According to ML-r2SCAN, CoSbTe [No. 31] has a reflectance (650 nm) of 52.7 %. According to ML-r2SCAN, Sr<sub>2</sub>Y<sub>2</sub>Ga<sub>4</sub>B<sub>2</sub>Ir<sub>7</sub> [No. 127] has a reflectance (650 nm) of 49.2 %. At the ML-r2SCAN level, the scandium iridium copper antimonide ScIrCuSb [No. 216] shows a reflectance (650 nm) of 55.4 %. According to ML-r2SCAN, Sc2AsN [P3m1] has a reflectance (650 nm) of 38.4 %. According to ML-r2SCAN, Gd3Er2Zn11Fe2Os4 [P-6] has a reflectance (650 nm) of 57.8 %. At the ML-r2SCAN level, the Pd-In-Sn compound Pd<sub>2</sub>In<sub>2</sub>Sn [No. 59] shows a reflectance (650 nm) of 66.5 %. According to ML-r2SCAN, the Sr-Pt-Pd-Sn compound Sr<sub>2</sub>PtPd<sub>3</sub>Sn<sub>4</sub> [No. 115] has a reflectance (650 nm) of 70.5 %. At the ML-r2SCAN level, the Sc-Ca-Rh compound ScCa<sub>2</sub>Rh<sub>9</sub> [No. 123] shows a reflectance (650 nm) of 75.0 %.